ML-r²SCAN gives Ge4Mg3Sn (R-3m) a v$_{F}$,rms of 10.4 ×10⁵ m/s.
ML-r²SCAN gives Ta$_{4}$V$_{3}$Fe$_{3}$C$_{2}$Se$_{5}$ (C2/m) a R(450 nm) of 43.7 %.
ML-r²SCAN gives Rh3Ge2 (P-62m) an elastic modulus (E) of 173 GPa.
ML-r²SCAN gives Pd$_{2}$ReAl (Fm$\bar{3}$m) an imaginary dielectric function ε$_{2}$ (interband only) at 5 eV of 7.29.